ML-r2SCAN gives FrAlH₁₄C₈S₆ (C2/c, monoclinic) a shear modulus of 4.78 GPa.
ML-r2SCAN+rVV10 predicts that the (111̄) surface plane of Cs₂SnS₁₄ (cesium tin sulfide) (P2₁/c, monoclinic) has a surface energy of 0.20 J/m².
ML-r2SCAN+rVV10 gives NpHIBr (R3m) a hole mass of 17.5 m_e.
ML-r2SCAN gives Ge₈Si₁₅CS₄₈ (P1, triclinic) a bulk modulus of 23.8 GPa.
ML-r2SCAN+rVV10 gives a (0001)-oriented ordered Sr₁.₅Ca₁.₅GeO surface (P6₃/mcm, hexagonal) a surface energy of 1.03 J/m².
ML-r2SCAN with HSE06's shift predicts that a-Si₀.₉₃Mg₀.₀₇OxNy (N/(N+O) = 0.5) (remark: a learned potential made the glass; this method failed a lab check) has an estimated Tauc gap of 5.13 eV.
ML-r2SCAN+rVV10 gives BiTaO₄ (bismuth tantalum oxide) (Pbcn, orthorhombic) a hole mass of 1.29 m_e.
ML-r2SCAN predicts that La₂YBi₃Te₉ (lanthanum yttrium bismuth telluride) (Aem2, orthorhombic) has a hole mass of 0.46 m_e.